Estimated by a model fitted to DFT

NaCl-type sodium hydride (100) covered by cubic cadmium selenide (110) by ML-r2SCAN+rVV10 -> work of separation 0.43 J/m²
cubic YPd3(110) covered by cubic iridium(100) by ML-r2SCAN+rVV10 -> work of separation 3.87 J/m²
rock-salt cadmium oxide (100) covered by tetragonal barium ditelluride (112) by ML-r2SCAN+rVV10 -> work of separation 0.78 J/m²
hafnium oxide (010) [Pbca] covered by trigonal tantalum hemicarbide (10-10) by ML-r2SCAN+rVV10 (remark: this method failed a lab check: work of separation) -> work of separation 2.91 J/m²
Pt3Sn(111) on a titanium dioxide (110) (rutile type) substrate by ML-r2SCAN+rVV10 (remark: this method failed a lab check: a work of adhesion's change between two substrates) -> work of separation 0.88 J/m²
hexagonal carbon(0001) covered by cubic lanthanum monosulfide (100) by ML-r2SCAN+rVV10 -> work of separation 0.52 J/m²
cubic Pd3Sn(100) covered by γ′-Cu3Al(021) by ML-r2SCAN+rVV10 -> work of separation 3.52 J/m²
Imma BaAg2(112) on P6/mmm TaB2(10-12) by ML-r2SCAN+rVV10 -> work of separation 2.21 J/m²
cubic Laves phase ZrW2(110) covered by orthorhombic YGe3(021) by ML-r2SCAN+rVV10 -> work of separation 3.96 J/m²
orthorhombic LaAsTe(101) covered by fcc platinum(110) by ML-r2SCAN+rVV10 (remark: this method failed a lab check: work of separation) -> work of separation 2.37 J/m²
P-6m2 TaN(10-11) on Fm-3m NdSe(100) by ML-r2SCAN+rVV10 -> work of separation 2.12 J/m²
hexagonal lead iodide (0001) covered by antiperovskite Ti3AlC(110) by ML-r2SCAN+rVV10 (remark: this method failed a lab check: work of separation) -> work of separation 1.43 J/m²
P63/mmc PtSn(10-10) on Cmcm NbB(010) by ML-r2SCAN+rVV10 -> work of separation 3.25 J/m²
lanthanum(001) on a Ta-terminated 211 MAX-type Ta2AlC(0001) substrate by ML-r2SCAN+rVV10 (remark: this method has passed no lab check, and failed one on pairs that react) -> work of separation 2.9 J/m²
hexagonal copper(II) sulfide (0001) covered by γ′-Cu3Al(001) by ML-r2SCAN+rVV10 -> work of separation 1.71 J/m²
Pnma Cr3C2(001) on Pm-3n V3Sn(100) by ML-r2SCAN+rVV10 -> work of separation 4.61 J/m²